Estimated by a model fitted to DFT

* alpha-CaF2, Sc substituting for Ca next to one S atom in place of a host F atom: surrogate HSE06 binding energy associated with S_F(+1) + Sc_Ca(+1) → S_F–Sc_Ca(+2) 0.02 eV
* zinc-blende GaSb (F-43m), Y substituting for Ga and the S-on-Sb substitution side by side: estimated HSE06 fixed-charge binding energy (q = +1) 0.55 eV